# Surrogate-model predictions for possibly hypothetical materials

Crystal & Symmetry & Method & Remark & Result \\
\hline
Hf2TaPd(221) surface & Cmcm & ML-r2SCAN & - & specific surface energy 2.06 J m⁻² \\
Ba6Al4Ni7Pd7 & P-31c & ML-r2SCAN & - & plasma frequency ω_p 2.33 eV \\
Ba6CdHf(BO3)6 & R-3 & ML-r²SCANh & - & ion-clamped dielectric constant 3.15 \\
amorphous Ni62B19Zr19 & - & ML-r2SCAN & a learned potential made the glass & mass density (ρ) 7.95 g/cc \\